Compound & Space group & Method & Mean linear CTE at room temperature [ppm/°C] \\
\hline
Sr4SiTeSe & I212121 & ML-r2SCAN+rVV10 & 15.0 \\